Estimates, from a fitted model

Columns: ML-estimated electron work function [eV]; ML-estimated Debye temperature θ_D [K]; ML-estimated room-temperature thermal conductivity [W/(m K)]
Nb2SnTe4, 4.49, 199, 1.22
La4Ni4Sb, 2.81, 198, 4.39
Sc0.98Nb0.02, 3.47, 341, 14.7
Ti7Zn9Cu2Se21S8, 5.35, 247, 1.24
CuBi(PS3)2, 5.31, 233, 1.17
LuAsSe, 4.60, 271, 2.81
As0.73P0.27, 4.44, 246, 6.5
La0.55Ca0.45B6, 2.76, 880, 43.0
CF3H6NSn, 4.92, 251, 1.07
Ti6Si5, 4.25, 602, 10.0
La0.3Sr0.7B6 [Pm-3m], 2.52, 818, 25.7
K0.53Cs0.47Cl, 3.51, 177, 1.43
Ba0.36Sr0.64Si2, 3.18, 349, 15.8
Ta0.6885Nb0.0765Ga2, 4.56, 363, 12.0
ErTl6, 3.84, 106, 26.8
ZnBi2O4, 5.09, 243, 1.60